Q: What does ML-r2SCAN meta-GGA give for CsBa₂CaSm₅Te₁₁ (space group R3m)?
A: The hole mass (along c) is 2.0 m_e.

Q: What does ML-r2SCAN meta-GGA give for SrCaAl₂O₅ (space group Pbca)?
A: The hole mass (along c) is 8 m_e.